Estimates, from a fitted model

# ML-estimated energy gap [electron volts]; ML-estimated optical dielectric constant; ML-estimated highest Raman-active frequency [cm-1]; ML-estimated formation enthalpy [eV/atom]
Cd0.95Zn0.05Sb | 0.49 20 171 -0.07
La2Sn0.92Ge0.08Se5 | 0.90 10 226 -1.6
CuBa2S3 [Immm] | 1.57 5.7 325 -1.7
RbCd2BCl2O3 | 4.89 2.5 1253 -1.9
Sr4Sn2.85Ge0.15S10 | 2.35 5.3 387 -1.4
Cu3Mn3Si8As10 | 0.76 13 448 -0.17
ordered LaI2.25Br0.75 | 3.68 4.8 157 -1.9
In3Cd2Tl3S8 | 2.24 6.7 319 -0.64